Rough figures, taken from calculations and perturbed at random

approximate hybrid DFT (HSE06) run on wurtzite AlN, migration of the carbon interstitial, 2- charge state (remark: In r2SCAN a form with the displaced host atom further from the guest, or the host further rearranged, lies up to 0.1 eV below the lowest compact form) finished: ΔE_m for 3D migration = 2.1 eV
approximate DFT (r2SCAN) run on zinc blende InP, migration of the fluorine interstitial, 1- charge state finished: ΔE_m for 3D migration = 0.91 eV
approximate DFT (r2SCAN) run on Si2N2O in Cmc21, Cu migration by the interstitial mechanism, orthorhombic, charge +1 finished: migration barrier height along [0 0 1] = 0.29 eV
approximate hybrid DFT (HSE06) run on monoclinic HfO2, migration of the sulfur interstitial, 2+ charge state finished: energy barrier for migration within the (1 0 0) plane = 2.76 eV
approximate DFT (r2SCAN) run on bulk 2H-MoS2, migration of the germanium interstitial, 2+ charge state (remark: r2SCAN's barrier changed by -0.16 eV from the smaller supercell to the larger, so it may not be converged in the cell's size) finished: energy barrier for migration within the (0 0 1) plane = 1.02 eV
approximate DFT (r2SCAN) run on rock salt MgO, migration of the tin interstitial, 4+ charge state finished: ΔE_m for 3D migration = 3.46 eV
approximate DFT (r2SCAN) run on In2O3 in Ia-3, As migration by the interstitial mechanism, bixbyite, charge +5 (remark: r2SCAN's barrier changed by -0.31 eV from the smaller supercell to the larger, so it may not be converged in the cell's size; In r2SCAN a form with the displaced host atom further from the guest, or the host further rearranged, lies up to 0.2 eV below the lowest compact form) finished: ΔE_m for 3D migration = 1.45 eV
approximate DFT (r2SCAN) run on fluorite-type CaF2, migration of the cobalt interstitial, 2+ charge state, unpaired electrons: 3 (remark: By the program's test, r2SCAN's top is a crossing of two electronic states, and not a smooth saddle) finished: ΔE_m for 3D migration = 2.68 eV
approximate DFT (r2SCAN) run on zinc blende BN, migration of the molybdenum interstitial, 2+ charge state finished: ΔE_m for 3D migration = 1.75 eV
approximate DFT (r2SCAN) run on rutile SnO2, migration of the hafnium interstitial, 4+ charge state finished: migration barrier height along [0 0 1] = 1.14 eV
approximate DFT (r2SCAN) run on wurtzite GaN, migration of the tin interstitial, 4+ charge state (remark: In r2SCAN a form with the displaced host atom further from the guest, or the host further rearranged, lies up to 0.5 eV below the lowest compact form) finished: energy barrier for migration within the (0 0 1) plane = 2.09 eV
approximate hybrid DFT (HSE06) run on anatase TiO2, migration of the calcium interstitial, 2+ charge state finished: ΔE_m for 3D migration = 1.01 eV
approximate DFT (r2SCAN) run on orthorhombic YF3, migration of the gallium interstitial, 3+ charge state finished: migration barrier height along [0 1 0] = 1.75 eV
approximate DFT (r2SCAN) run on rhombohedral LaAlO3, migration of the zirconium interstitial, 4+ charge state (remark: In r2SCAN a form with the displaced host atom further from the guest, or the host further rearranged, lies up to 0.5 eV below the lowest compact form) finished: ΔE_m for 3D migration = 2.95 eV
approximate DFT (r2SCAN) run on ZrN in Fm-3m, F migration by the vacancy mechanism, rock-salt, on N's site, paired with a vacancy of N finished: ΔE_m for 3D migration = 2.83 eV
approximate DFT (r2SCAN) run on zinc blende BAs, migration of the manganese interstitial, 1+ charge state, unpaired electrons: 4 finished: ΔE_m for 3D migration = 1.28 eV
approximate DFT (r2SCAN) run on hcp Co, titanium–vacancy pair moving on the cobalt sublattice finished: ΔE_m for 3D migration = 1.06 eV
approximate DFT (r2SCAN) run on La2O3 in P-3m1, Zr migration by the vacancy mechanism, hexagonal, on La's site, paired with a vacancy of La, charge -2 finished: energy barrier for migration within the (0 0 1) plane = 1.99 eV
approximate DFT (r2SCAN) run on HfZrO4 in Pc, As migration by the interstitial mechanism, ordered ferroelectric, charge +5 finished: migration barrier height along [1 0 0] = 2.71 eV
approximate DFT (r2SCAN) run on wurtzite BeO, sulfur–vacancy pair moving on the oxygen sublattice, neutral charge state (remark: At the highest saddle the closed shell isn't the lowest electronic state) finished: energy barrier for migration within the (0 0 1) plane = 5.68 eV
approximate DFT (r2SCAN) run on TiSi2 in Fddd, Pt migration by the vacancy mechanism, C54, on Ti's site, paired with a vacancy of Ti finished: migration barrier height along [0 1 1] = 4.18 eV
approximate DFT (r2SCAN) run on β-Ga2O3, migration of the fluorine interstitial, 1- charge state finished: migration barrier height along [0 1 0] = 0.13 eV
approximate DFT (r2SCAN) run on fcc Ni, silicon–vacancy pair moving on the nickel sublattice finished: ΔE_m for 3D migration = 1.11 eV
approximate DFT (r2SCAN) run on SiC in P63mc, Zr migration by the interstitial mechanism, 4H, charge 0, unpaired electrons: 2 (remark: If the spin changes on the way, to 0 unpaired electrons, the barrier in r2SCAN could be as low as 1.45 eV; If the spin changes on the way, to 0 unpaired electrons, the barrier in HSE06 could be as low as 1.50 eV) finished: energy barrier for migration within the (0 0 1) plane = 1.92 eV
approximate hybrid DFT (HSE06) run on WSe2 in P63/mmc, Be migration by the interstitial mechanism, bulk 2H, charge +2 finished: energy barrier for migration within the (0 0 1) plane = 1.31 eV
approximate hybrid DFT (HSE06) run on zinc blende CdTe, migration of the arsenic interstitial, 1- charge state finished: ΔE_m for 3D migration = 0.32 eV
approximate DFT (r2SCAN) run on diamond-cubic Ge, migration of the silicon interstitial, neutral charge state finished: ΔE_m for 3D migration = 0.6 eV
approximate DFT (r2SCAN) run on fluorite-type CoSi2, silver–vacancy pair moving on the cobalt sublattice finished: ΔE_m for 3D migration = 2.54 eV
approximate DFT (r2SCAN) run on rock salt TiN, tin–vacancy pair moving on the titanium sublattice finished: ΔE_m for 3D migration = 4.03 eV
approximate hybrid DFT (HSE06) run on β-Si3N4, migration of the aluminum interstitial, 3+ charge state finished: migration barrier height along [0 0 1] = 0.2 eV
approximate DFT (r2SCAN) run on tetragonal SrTiO3, migration of the tin interstitial, 4+ charge state finished: ΔE_m for 3D migration = 2.28 eV
approximate DFT (r2SCAN) run on ordered zinc blende InGaAs2, migration of the phosphorus interstitial, 1+ charge state finished: energy barrier for migration within the (0 0 1) plane = 0.99 eV